C10H8Zn3FN2O4Be2 (C2/c) / ML-r2SCAN+rVV10 / hole mass: 7.0 m_0
tetragonal potassium hydrogen disulfate (KHS2O7) (P4/mmm) / ML-DFT-r2SCAN / hole mass: 10.7 m_0
monoclinic Bi2CuFeO6 (P2_1/c) / ML-r2SCAN+U / hole mass: 1.42 m_0
cubic Fr2AgYCl6 (Fm-3m) / ML-r2SCAN+rVV10 / hole mass: 1.21 m_0
monoclinic BaCoNbO5 (C2/c) / ML-r2SCAN+U / hole mass: 4.3 m_0
monoclinic K2Na3Br5 (C2/m) / ML-r2SCAN+rVV10 / hole mass: 2.82 m_0
triclinic C15H8S4 (P-1) / ML-r2SCAN+rVV10 / hole mass: 3.9 m_0
triclinic C18H17NO (P-1) / ML-r2SCAN+rVV10 / hole mass: 9.4 m_0